Machine-learning estimates, not calculations

According to ML-HSE06, the Si_S–As_W complex in tungstenite (WS₂) (#194) (remark: shallow levels aren't counted) has a (0/−) level's depth below the conduction band minimum of 1.12 eV.
At the estimated HSE06 level, tin hopping between interstitial positions in ZnS (#216) (zinc-blende, q=0) shows a migration barrier of 0.82 eV.
According to ML-predicted r2SCAN, diffusion of the Cl_O-V_O complex in BeO (#186) (wurtzite, q=+1) has a migration barrier of 5.08 eV.
According to ML-HSE06, the Oᵢ–Y_Si complex in α-quartz SiO₂ (#154) has an E_bind (positive if bound) for (Y_Si–Oᵢ)[3−] formed from Y_Si[−] + Oᵢ[2−] of -0.79 eV.
According to surrogate HSE06, the Si_Hf–Mn_Hf complex in monoclinic HfO₂ (#14) (remark: shallow levels aren't counted) has a (+/0) level relative to the valence band maximum of 1.19 eV.
According to surrogate HSE06, Ag on Mg's site next to interstitial Mn in MgO (Fm-3m) (remark: shallow levels aren't counted) has a (4+/3+) level relative to the valence band maximum of 0.39 eV.
At the ML-estimated HSE06 level, the Ti_C–Ge_C complex in 3C-SiC (#216) shows an E_bind (positive if bound) for (Ge_C–Ti_C)[+] formed from Ge_C[0] + Ti_C[+] of 0.26 eV.
According to estimated HSE06, Li on Ga's site next to Mo on Ga's site in wurtzite GaN (P63mc) (remark: shallow levels aren't counted) has a (2+/+) level relative to the valence band maximum of 0.26 eV.